Estimates from a network trained on simulations for materials that may not exist (not simulated directly).

Within ML-r2SCAN meta-GGA, the (150) facet of zirconium antimonide ZrSb (Cmcm, #63) is found to have a specific surface energy of 1.03 J/m².
The (201) surface of Al3Mo6Pd11 (P222) was studied in ML-r2SCAN meta-GGA, where its specific surface energy equals 2.07 J/m².
Within ML-r2SCAN meta-GGA, the (011) surface of Sr3CaY2MgHf5O18 (P21/m) is found to have a specific surface energy of 1.33 J/m².
Within ML-r2SCAN+rVV10, the (001) facet of strontium vanadium nitride Sr2VN3 (C2/c, #15) is found to have a specific surface energy of 1.18 J/m².